Estimated by a model fitted to DFT

α-Ti₃SiC₂(0001) on top of bcc cesium(110) | ML-r²SCAN+rVV10 | work of separation 1.23 J/m²
C15 PrPt₂(111) on top of tetragonal yttrium disilicide (001) | ML-r²SCAN+rVV10 | work of separation 3.22 J/m²